Approximate values from a learned model for real and hypothetical materials (not first-principles results).

At the ML-r²SCAN level, NbRh on Si(001) shows an interface energy of -0.3 J/m². At the ML-r²SCAN level, ZnO(0001) contacted by HfNi2Ga shows an interface energy of -1.9 J/m². According to ML-r²SCAN, CoSn2 on InGaP2(110) has an interface energy of 0.7 J/m². At the ML-r²SCAN level, CdTe(110) contacted by Fe2As shows an interface energy of 1.5 J/m². According to ML-r²SCAN, AlN(10-10) contacted by YGa has an interface energy of 1.5 J/m². At the ML-r²SCAN level, MgAu on GaN(000-1) shows an interface energy of 1.3 J/m². According to ML-r²SCAN, InGaP2(001) contacted by NiSb has an interface energy of 0.8 J/m². According to ML-r²SCAN, GaN(000-1) contacted by ZrSi has an interface energy of 0.6 J/m². At the ML-r²SCAN level, YPt2 on 6H-SiC(0001) shows an interface energy of 1.2 J/m². At the ML-r²SCAN level, SiGe(100) contacted by V3Rh shows an interface energy of 0.6 J/m². According to ML-r²SCAN, LaB6 on N-terminated diamond(001) has an interface energy of 2.5 J/m². At the ML-r²SCAN level, Si(100) contacted by Mo3Ge shows an interface energy of 1.2 J/m².